Surrogate-model predictions for real and hypothetical materials

crystal  symmetry  system  theory  barrier height for migration [eV]
ordered Zn<sub>0.75</sub>Mg<sub>0.25</sub>S  I-42m, No. 121  Zn<sub>i</sub> diffusion, ion charge: 2, path: the easiest  ML-r2SCAN on a learned potential's paths  0.7